ML estimates (not simulated directly)

Ca3Zn4Al2 (C2/m) by ML-r2SCAN meta-GGA → bulk modulus B 47.7 GPa
monoclinic intermetallic Ni₅Pt₂ (C2/c, #15) by ML-r2SCAN meta-GGA → bulk modulus B 218 GPa